Estimated by a model fitted to DFT

Within ML-r2SCAN+rVV10, rhombohedral SrCN$_{2}$(01$\bar{1}$2) grown on orthorhombic PdS$_{2}$(001) is found to have a work of separation of 0.42 J/m².